Machine-learning estimates for possibly hypothetical materials (not first-principles results):

With ML-DFT-r2SCAN, we obtain for PtNb4N2 [Cmcm, No. 63] a spectral extent of optical hyperbolicity of 0.000 eV.